monoclinic Ca4Mg2Cr3Te3O18 [Pc, monoclinic], at 300 K
functional: ML-r2SCAN+U
frequency at 50% cumulative lattice thermal conductivity: 59 cm-1

orthorhombic Cs2K3Rb3Er4S10 [Cmmm, orthorhombic], at 300 K
functional: ML-r2SCAN+rVV10
frequency at 50% cumulative lattice thermal conductivity: 34 cm-1

orthorhombic Cs2ZnTe2 [Ibam, orthorhombic], at 300 K
functional: ML-r2SCAN+rVV10
frequency at 50% cumulative lattice thermal conductivity: 23 cm-1

monoclinic ZnTaScO4 [C2/c, monoclinic], at 300 K
functional: ML-r2SCAN+U
frequency at 50% cumulative lattice thermal conductivity: 54 cm-1

SrCu(CO3)F2 [P63/m], at 300 K
functional: ML-r²SCAN
frequency at 50% cumulative lattice thermal conductivity: 58 cm-1

tetragonal ZnSiP2 [I-42d, tetragonal], at 300 K
functional: ML-r2SCAN+rVV10
frequency at 50% cumulative lattice thermal conductivity: 52 cm-1

triclinic BaMn2NP [P1, triclinic], at 300 K
functional: ML-r²SCAN
frequency at 50% cumulative lattice thermal conductivity: 49 cm-1

orthorhombic Ba5TeS4 [Immm, orthorhombic], at 300 K
functional: ML-r2SCAN+rVV10
frequency at 50% cumulative lattice thermal conductivity: 37 cm-1